Estimated by a model fitted to DFT

## monoclinic hafnium oxide (space group P21/c, monoclinic), carbon at the hafnium position complexed with an interstitial lithium atom
ML-DFT-HSE06 results
E_bind for C(Hf)⁺ + Li(i)⁺ ⇌ (C(Hf)-Li(i))²⁺ (energy cost of separating the pair): 1.05 eV

## 4H-silicon carbide, beryllium at the carbon position complexed with gallium at the silicon position
estimated DFT-HSE06 results
remark: shallow levels aren't counted
(+/0) thermodynamic transition level above the valence band edge: 0.41 eV